Surrogate-model predictions

[ML-estimated HSE06] 4H-SiC (P63mc), Co substituting for C as a nearest neighbour of Ru substituting for Si (remark: shallow levels aren't counted): ε(-1/-2) − E_V = 2.88 eV
[ML-predicted HSE06] wurtzite GaN, one F atom in an interstitial position immediately neighbouring a single N vacancy (remark: shallow levels aren't counted): thermodynamic charge transition level (+2/0) from the valence band = 1.19 eV
[estimated HSE06] baddeleyite (ZrO2), Fe on Zr's site next to Si on Zr's site (remark: shallow levels aren't counted): (+1/0) level measured from the valence band maximum = 0.95 eV
[estimated HSE06] monoclinic Ga2O3, C replacing an O atom paired with La replacing a Ga atom (remark: shallow levels aren't counted): transition level above valence band (+1/0) = 2.87 eV
[ML-HSE06] bulk hexagonal BN, complex of phosphorus substituting for nitrogen and scandium replacing a boron atom (remark: shallow levels aren't counted): transition level for 0/-1 relative to the VBM = 4.51 eV
[ML-HSE06] monoclinic HfO2 (P21/c), Ta at a site normally held by Hf in the first coordination shell of Sc at a site normally held by Hf (remark: shallow levels aren't counted): thermodynamic charge transition level (+1/0) from the valence band = 0.34 eV
[ML-estimated HSE06] low quartz (SiO2), complex of Se at an O site and a Cr atom at an interstitial site (remark: shallow levels aren't counted): ε(0/-1) referenced to the valence band edge = 7.02 eV
[ML-estimated HSE06] sapphire (Al2O3), interstitial O with substitutional Cl on the O site as its nearest neighbour (remark: shallow levels aren't counted): transition level above valence band (+1/-1) = 3.68 eV
[ML-estimated HSE06] Hf0.5Zr0.5O2 in hafnia's polar orthorhombic form, with Hf and Zr in alternate (001) planes, substitutional P on the Hf site in the first coordination shell of Sr at a site normally held by Hf (remark: shallow levels aren't counted): -3/-5 charge-state transition energy above the VBM = 5.26 eV
[ML-predicted HSE06] silicon, copper atom at an interstitial site next to an iron interstitial (remark: shallow levels aren't counted): position of the +2/+1 level above the VBM = 0.29 eV